* amorphous SnO2–WO3–HfO2–GeO2 (42 mol% SnO2, 30 mol% WO3, 18 mol% HfO2, 10 mol% GeO2): ML-r²SCAN+rVV10 (remark: a learned potential made the glass) Young's modulus 81 GPa
* tantalum oxytribromide (TaOBr3) [P-421m]: ML-r²SCAN+rVV10 electron effective mass 3.8 electron masses
* CeZr3O8 [P1], Ce/Zr site exchange, charge: 0: ML-r²SCAN energy to exchange two nearby atoms -0.10 eV
* AlP(110) [F-43m] on top of AgGaTe2(110) [I-42d]: ML-r²SCAN+rVV10 with HSE06 band edges valence offset (film less substrate) -0.89 eV
* Cu(100)/monolayer GaS contact: ML-r²SCAN+rVV10 unrelaxed work of separation 0.71 J/m²
* OsAs4 [C2/m]: ML-r²SCAN mean lattice thermal conductivity with one isotope of each element at 300 K by the Boltzmann equation in r2SCAN 25.8 W/(m K)
* CuHgTeBr [Pmma]: ML-r²SCAN, without spin-orbit coupling, over all directions electron effective mass 0.28 electron masses
* ErRhMg [Pnma]: ML-r²SCAN shear modulus 31.7 GPa
* PuAlGaPd5 [I4/mmm]: ML-r²SCAN plasma frequency 3.00 eV
* ZnSc2O4(100) surface [Cmce]: ML-r²SCAN surface energy 1.07 J/m²
* stack of two Nb3SBr7 monolayers: ML-r²SCAN+rVV10 (remark: this method failed a lab check) work of separation 0.248 J/m²
* Ce6FePd [Amm2]: ML-r²SCAN formation energy -0.10 eV per atom
* Ca2Rh2Cu [Immm]: ML-r²SCAN formation energy -0.35 eV per atom
* amorphous La2O3–BaO (49.3 mol% La2O3, 50.7 mol% BaO): ML-r²SCAN (remark: a learned potential made the glass) static dielectric constant 21.8
* AgCa4Ru3O12 [P63mc], at T = 300 K: ML-r²SCAN isotopically pure lattice thermal conductivity 2.32 W/(m K)
* Y2TeS2 [Immm]: ML-r²SCAN and r²SCAN+rVV10 static dielectric constant 13.4
* TiIn2S6 [P-3c1]: ML-HSE estimated band gap 1.17 eV
* MgSe2(110) [Pa-3] on top of CdS(10-10) [P63mc]: ML-r²SCAN+rVV10 with HSE06 band edges valence offset (film less substrate) 0.59 eV
* LuCuGe2O4 [P-3m1]: ML-r²SCAN+U bulk modulus 99 GPa
* Pm-3m FeNi3(110) on Cmcm Y3Ge4(001): ML-r²SCAN+rVV10 (remark: this method failed a lab check) work of separation 3.60 J/m²
* HfMo3O8 [P-1]: ML-r²SCAN+U shear modulus 105 GPa
* Mn6FeNiGe6 [Pm]: ML-r²SCAN plasma frequency 3.04 eV
* KHMn5O4S2 [P21/c], neutral K monovacancy, potassium-rich environment: ML-r²SCAN formation energy 2.60 eV
* Al2Ge2O7 [C2/c], Si on Al's site, in the growth that favours it most: ML-r²SCAN with HSE06 band edges (remark: further charges may be stable) formation energy with Fermi level in mid gap 0.19 eV